Rough figures, taken from calculations and perturbed at random

Within approximate HSE06, a defect pair of calcium replacing hafnium and scandium replacing hafnium (CaHf–ScHf) in monoclinic HfO2 (remark: the host may rearrange around Ca_Hf–Sc_Hf(0); the host may rearrange around Ca_Hf(0); the host may rearrange around Sc_Hf(+1)) is found to have a binding energy (positive if they attract) (Fermi level at the host's own trapped hole's level) of 0.5 eV.